Crystal	Symmetry	Functional	Hole eff. mass (c direction) [m_e]
SnInNaSe4	I-4, tetragonal	ML-r²SCAN+rVV10	1.12
Ni3O2H2F4	Pnnm, orthorhombic	ML-r²SCAN	6.2
KTm2AgSe4	Cmcm	ML-r²SCAN	0.77
BiCrGaO6	P4_2nm, tetragonal	ML-r²SCAN+U	10.7